Estimates, from a fitted model

# ML-estimated formation enthalpy [eV/atom]
Tl₆SBr₄, -0.74
SrZr2Cd2TeO9, -2.55
Ag₂PtSnS₄, -0.35
Br₂O₅, 0.03
LuSn₃, -0.46
Mn₃NaNdO₁₀P₂, -2.71
MgCd3S4, -0.99
NbAlCu, -0.32
BrErO, -3.28
Co₂NF, -0.78
Pt₃Br, -0.05
Y₄Cr₃O₁₅, -2.83
CoCd₃, 0.08
Y₃SbO₃, -3.12
Ga2CO4F2, -2.23
CPd, 0.23